Estimates for ideal, clean interfaces

ML-predicted r2SCAN+rVV10 predicts that a film of Hf₃Si₂(110) [P4/mbm] on NbIr(101) [P4/mmm] has a work of interfacial separation of 4.58 J/m^2.

ML-predicted r2SCAN+rVV10 gives a film of Bi₂Te₃(0001) [R-3m] on NaTmS₂(10-14) [R-3m] a work of interfacial separation of 0.29 J/m^2.

ML-predicted r2SCAN+rVV10 gives Fd-3m HfMo2(111) on R-3m CdCl2(0001) (remark: this method failed a lab check: work of separation) a work of interfacial separation of 1.19 J/m^2.

ML-predicted r2SCAN+rVV10 predicts that a film of Li₂Se(110) [Fm-3m] on PtP₂(110) [Pa-3] has a work of interfacial separation of 1.1 J/m^2.

ML-predicted r2SCAN+rVV10 predicts that a film of YCo₅(0001) [P6/mmm] on Sn(110) [I4₁/amd] has a work of interfacial separation of 2.99 J/m^2.

ML-predicted r2SCAN+rVV10 predicts that a film of HfSe₂(0001) [P-3m1] on Ca₃SiO(110) [Pnma] has a work of interfacial separation of 0.9 J/m^2.

ML-predicted r2SCAN+rVV10 gives a film of Sc₅Ge₃(10-11) [P6₃/mcm] on Hf₅Ge₃(10-11) [P6₃/mcm] a work of interfacial separation of 3.25 J/m^2.

ML-predicted r2SCAN+rVV10 gives a film of TiB₂(0001) [P6/mmm] on Mg₃Sb₂(0001) [P-3m1] (remark: this method failed a lab check: work of separation) a work of interfacial separation of 2.83 J/m^2.

ML-predicted r2SCAN+rVV10 gives a film of IrGe₄(10-11) [P3₁21] on AuSn₄(010) [Ccce] a work of interfacial separation of 1.12 J/m^2.

ML-predicted r2SCAN+rVV10 gives a film of CuBSe₂(101) [I-42d] on InGaP₂(112) [P-4m2] [zincblende (110)] a work of interfacial separation of 1.04 J/m^2.

ML-predicted r2SCAN+rVV10 gives a film of LaNi₂(110) [Fd-3m] on Xe(110) [Fm-3m] (remark: this method failed a lab check: work of separation) a work of interfacial separation of 0.23 J/m^2.

ML-predicted r2SCAN+rVV10 predicts that a film of RuO₂(100) [P4₂/mnm] on BiOI(001) [P4/nmm] (remark: this method failed a lab check: work of separation) has a work of interfacial separation of 0.23 J/m^2.